Wherever a method is named below, the value is a machine-learned estimate of what it would give, not a calculation or measurement. Some random noise has been added.

For a substitutional Te atom placed at the Mg-on-Si(111) interface (remark: an idealized interface), we find the estimated r2SCAN best-site segregation energy to be -1.6 eV.
According to estimated r2SCAN, the bulk-to-interface transfer energy (dopant energy at the best interface site minus that in the semiconductor) for an interface between VN and Si(111) containing interstitial Pt (remark: an idealized interface) equals -0.7 eV.
We report the estimated r2SCAN solute segregation energy (energy with the dopant at its preferred interface site less that with it in the semiconductor) for one Be atom in place of a host Si atom at the buried interface of YC2-covered Si(110) (remark: an idealized interface) as -2.31 eV.
The entry for a single Nb interstitial at the boundary between SiGe(001) and a film of Rh (remark: an idealized interface) records the estimated r2SCAN interface segregation energy (referenced to the dopant inside the semiconductor, negative if the best interface site attracts it) as -3.1 eV.
We consider Sn occupying one Ge site at the interface of Ge(111) with an overlayer of In (body-centred tetragonal) (remark: an idealized interface), for which the estimated r2SCAN segregation energy (final minus initial energy as the dopant leaves the semiconductor interior for the best interface site) is -0.15 eV.
The table lists the estimated r2SCAN interfacial segregation energy for one Si atom in place of a host Ge atom at the LaSi (FeB type)/Ge(110) interface (remark: an idealized interface) as 0.4 eV.
The estimated r2SCAN value of the segregation energy per dopant atom for substitutional Sb on the Si site at an interface site in the La3In (relaxed from COD 1538828)/SiGe(110) stack (remark: an idealized interface) is -1.5 eV.
Note that the estimated r2SCAN interface segregation energy (referenced to the dopant inside the semiconductor, negative if the best interface site attracts it) for an extra Cr atom between lattice sites at the interface of Si(001) with an overlayer of ZrW2 (relaxed from COD 1540828) (remark: an idealized interface) is -2.3 eV.
The estimated r2SCAN result for the interfacial segregation energy (energy at the preferred interface site, taking the semiconductor interior as zero) of interstitial N at the junction of amorphous Al2Si2O7 and Ge(001) (remark: an idealized interface; a learned potential made the glass) is about -0.30 eV.
Property: segregation energy (energy change on moving the dopant from inside the semiconductor to its most stable interface site); system: a substitutional Sn atom at the buried interface of HfGe-covered Si(111) (remark: an idealized interface); estimated r2SCAN value: -0.5 eV.
